Surrogate-model predictions for possibly hypothetical materials (not calculations)

Within ML-r²SCAN, Ba<sub>3</sub>Zn<sub>4</sub>Ga<sub>2</sub>RhAu<sub>3</sub> (#63) is found to have a plasma frequency of 3.04 eV.

Zn on Te's site in ZnBeTe2 (P2/c) was studied in ML-r2SCAN with HSE06 band edges (remark: further charges may be stable), where its transition level above valence band (0/-1) equals 1.37 eV.

Within ML-r2SCAN with HSE06 band edges, a Ca vacancy (V<sub>Ca</sub>) in Ca<sub>2</sub>SiO<sub>4</sub> (#14) (growth conditions giving the lowest defect formation energy) (remark: further charges may be stable) is found to have a formation energy with Fermi level in mid gap of -0.42 eV.

The (100) surface of ZnCrCo2Pt2 (P21/m) was studied in ML-r²SCAN, where its surface energy equals 1.68 J/m².

Within ML-r²SCAN, Mg<sub>2</sub>LaGaO<sub>5</sub> (#69) (remark: without LO-TO splitting) is found to have a highest zone-center phonon frequency of 749 cm⁻¹.

Within ML-r2SCAN+rVV10, the (103) surface plane of LaSbTe (#129) is found to have a surface energy of 0.76 J/m².

AgBi2Te4 (Fd-3m) was studied in ML-r²SCAN, where its predicted band gap equals 0.00 eV.

a crystalline IrRh/a-HfSiO<sub>4</sub> gate stack, with 7 interfacial O atoms per nm² was studied in ML-r²SCAN (remark: a learned potential made the glass), where its unrelaxed work of separation equals 0.81 J/m².

YScIn2 (Fm-3m) was studied in ML-r²SCAN, where its shear modulus equals 23.8 GPa.

The (110) surface plane of CaRu<sub>3</sub>C (#221) was studied in ML-r2SCAN+rVV10, where its work function equals 3.78 eV.

Ga<sub>2</sub>BiSe (#166) was studied in ML-vdW-DF-cx, where its predicted band gap equals 0.00 eV.

CaMgAl<sub>6</sub>Te<sub>8</sub>Se<sub>3</sub> (#44) was studied in ML-r2SCAN+rVV10, where its hole mass equals 1.37 m_e.

Within ML-r²SCAN, BiGaHfO<sub>5</sub> (#15) is found to have a hole mass of 1.19 m_e.

Within ML-HSE06, NdYSeO<sub>6</sub> (#163) (remark: 4f levels left out) is found to have a predicted band gap of 4.33 eV.

Within ML-r²SCAN, the In_Au–Au_In double antisite in LaAuIn (#62) (charge: 0) is found to have an energy to exchange two nearby atoms of 0.46 eV.

Within ML-r2SCAN with HSE06 band edges, an Ir dopant on a Zn site (Ir<sub>Zn</sub>) in Zn<sub>4</sub>Se<sub>3</sub>S (#160) (remark: further charges may be stable) is found to have a transition level above valence band (0/-1) of 1.82 eV.

crystalline Ag3Cu on amorphous ZrO2 was studied in ML-r²SCAN (remark: a learned potential made the glass), where its unrelaxed work of separation equals 0.54 J/m².

A Nb dopant on a Mo site (Nb<sub>Mo</sub>) in MoSeS (#186) (growth conditions giving the lowest defect formation energy) was studied in ML-r2SCAN+rVV10 with HSE06 band edges (remark: further charges may be stable), where its formation energy with Fermi level in mid gap equals -0.35 eV.

Within ML-r²SCAN, a crystalline Be<sub>3</sub>W/a-HfO<sub>2</sub> gate stack (remark: a learned potential made the glass; this method failed a lab check) is found to have an effective work function of 3.85 eV.

Within ML-r2SCAN+rVV10, the (111) surface of PdB (Cmcm) is found to have a surface energy of 1.56 J/m².

the YIr/InGaP<sub>2</sub> (001) contact was studied in ML-r2SCAN with HSE06 band edges (remark: this method failed a lab check), where its electron barrier equals 0.54 eV.

AgTa0.5Nb0.5O3/KTa0.5Sb0.5O3 on BiScO3(001) was studied in an ML model of a dielectric-dependent hybrid + SOC (remark: this method failed a lab check), where its electron barrier from the first layer into the second equals 1.03 eV.

A Si dopant on an Al site (Si<sub>Al</sub>) in Tm<sub>2</sub>Al<sub>3</sub>In<sub>3</sub>TeO<sub>11</sub> (#194) was studied in ML-HSE06 (remark: further charges may be stable; 4f levels left out), where its transition level above valence band (+1/0) equals 2.33 eV.

Antisite S on the Ga sublattice (S<sub>Ga</sub>) in Ag<sub>2</sub>GaBS<sub>4</sub> (#82) was studied in ML-HSE06 (remark: further charges may be stable), where its transition level above valence band (+1/0) equals 0.38 eV.

Within ML-r2SCAN+rVV10, P63/mmc NbSe2(0001) on Fm-3m PtIn2(111) (remark: this method failed a lab check) is found to have a work of separation of 0.96 J/m².

Bi vacancy (V<sub>Bi</sub>) diffusion in La<sub>2</sub>In<sub>3</sub>Bi<sub>3</sub> (#47) (path: the easiest) was studied in ML-r2SCAN+rVV10 on a learned potential's paths, where its migration barrier equals 0.67 eV.

Within an ML model of the study of adsorption in HSE06 (starting from r2SCAN's structures), the (103) surface plane of Ba<sub>5</sub>Sb<sub>2</sub>OS (#123) is found to have an adsorption energy of F by HSE06 of -1.89 eV.

Within ML-PBEsol + SOC, In<sub>2</sub>Cu<sub>3</sub>Ni<sub>8</sub>Bi<sub>3</sub>Ir<sub>3</sub> (#63) is found to have a resistivity at 300 K of 39.7 μΩ cm.

Within ML-r2SCAN+rVV10, Ta<sub>2</sub>Se<sub>3</sub>S<sub>6</sub> (#2) is found to have a hole mass of 1.59 m_e.

Within ML-r²SCAN, the AuIn<sub>2</sub>/GaN (10-10) contact is found to have an interface energy of 1.54 J/m².

An Al dopant on a Sn site (Al<sub>Sn</sub>) in ZrSnSe<sub>3</sub> (#62) was studied in ML-HSE06 (remark: further charges may be stable), where its transition level above valence band (+1/0) equals 0.91 eV.

Within ML-r2SCAN+rVV10, AuSn<sub>2</sub>Se<sub>4</sub> (#166) is found to have a shear modulus of 15.8 GPa.